A fitted model's guesses for possibly hypothetical materials (not calculations):

compound & theory & remark & result \\
\hline
Ba0.5Pb0.5Hf0.75Ge0.25O3/KTa0.75Nb0.25O3 on LaYO3(001) & an ML model of a dielectric-dependent hybrid + SOC & this method failed a lab check & VBM of Ba$_{0.5}$Pb$_{0.5}$Hf$_{0.75}$Ge$_{0.25}$O$_{3}$ relative to KTa$_{0.75}$Nb$_{0.25}$O$_{3}$ 0.18 eV \\
CaZrO$_{3}$/KNbO$_{3}$ heterostructure, strained to BaTiO$_{3}$ (001) & an ML model of a dielectric-dependent hybrid + SOC & this method failed a lab check & VBM of CaZrO$_{3}$ relative to KNbO$_{3}$ -0.48 eV \\
LaScO$_{3}$/SrSnO$_{3}$ heterostructure, strained to PbHfO$_{3}$ (001) & an ML model of a dielectric-dependent hybrid + SOC & this method failed a lab check & VBM of LaScO$_{3}$ relative to SrSnO$_{3}$ 0.59 eV \\
K$_{0.5}$Ag$_{0.5}$Ta$_{0.5}$Nb$_{0.5}$O$_{3}$/BiInO$_{3}$ heterostructure, strained to SrTiO$_{3}$ (001) & an ML model of a dielectric-dependent hybrid + SOC & this method failed a lab check & VBM of K$_{0.5}$Ag$_{0.5}$Ta$_{0.5}$Nb$_{0.5}$O$_{3}$ relative to BiInO$_{3}$ -0.48 eV \\
YGaO$_{3}$/PbTi$_{x}$Ge$_{1-x}$O$_{3}$ (x = 0.5) heterostructure, strained to Ca$_{0.5}$Sr$_{0.5}$HfO$_{3}$ (001) & an ML model of a dielectric-dependent hybrid + SOC & this method failed a lab check & VBM of YGaO$_{3}$ relative to PbTi$_{0.5}$Ge$_{0.5}$O$_{3}$ -1.04 eV \\
β-AlIn0.25Ga0.75O3/β-Al1.25In0.25Ga0.5O3 on β-AlGaO3(001) & an ML model of a dielectric-dependent hybrid + SOC & this method failed a lab check & VBM of β-AlIn$_{0.25}$Ga$_{0.75}$O$_{3}$ relative to β-Al$_{1.25}$In$_{0.25}$Ga$_{0.5}$O$_{3}$ 0.08 eV \\
Sr$_{x}$Pb$_{1-x}$TiO$_{3}$ (x = 0.5)/YGa$_{x}$Lu$_{1-x}$O$_{3}$ (x = 0.25) heterostructure, strained to YInO$_{3}$ (001) & an ML model of a dielectric-dependent hybrid + SOC & this method failed a lab check & VBM of Sr$_{0.5}$Pb$_{0.5}$TiO$_{3}$ relative to YGa$_{0.25}$Lu$_{0.75}$O$_{3}$ 0.62 eV \\
Sr$_{x}$Pb$_{1-x}$SnO$_{3}$ (x = 0.5)/NaSbO$_{3}$ heterostructure, strained to NdGaO$_{3}$ (001) & an ML model of a dielectric-dependent hybrid + SOC & this method failed a lab check & VBM of Sr$_{0.5}$Pb$_{0.5}$SnO$_{3}$ relative to NaSbO$_{3}$ 1.62 eV \\
β-(Al$_{x}$Ga$_{1-x}$)$_{2}$O$_{3}$ (x = 0.25)/β-(Al$_{x}$In$_{1-x}$)$_{2}$O$_{3}$ (x = 0.75) heterostructure, strained to β-Al$_{2}$O$_{3}$ (−201) & an ML model of a dielectric-dependent hybrid + SOC & this method failed a lab check & VBM of β-Al$_{0.5}$Ga$_{1.5}$O$_{3}$ relative to β-Al$_{1.5}$In$_{0.5}$O$_{3}$ -0.07 eV \\
PbTiO$_{3}$/BaHf$_{x}$Ti$_{1-x}$O$_{3}$ (x = 0.5) heterostructure, strained to Ba$_{0.5}$Ca$_{0.5}$ZrO$_{3}$ (001) & an ML model of a dielectric-dependent hybrid + SOC & this method failed a lab check & VBM of PbTiO$_{3}$ relative to BaHf$_{0.5}$Ti$_{0.5}$O$_{3}$ 1.06 eV \\
β-Al1.25In0.25Ga0.5O3/β-Al1.5In0.25Ga0.25O3 on β-In0.25Ga1.75O3(010) & an ML model of a dielectric-dependent hybrid + SOC & this method failed a lab check & VBM of β-Al$_{1.25}$In$_{0.25}$Ga$_{0.5}$O$_{3}$ relative to β-Al$_{1.5}$In$_{0.25}$Ga$_{0.25}$O$_{3}$ 0.05 eV \\
NaNbO$_{3}$/BaSnO$_{3}$ heterostructure, strained to PbZr$_{0.25}$Hf$_{0.75}$O$_{3}$ (001) & an ML model of a dielectric-dependent hybrid + SOC & this method failed a lab check & VBM of NaNbO$_{3}$ relative to BaSnO$_{3}$ 0.74 eV \\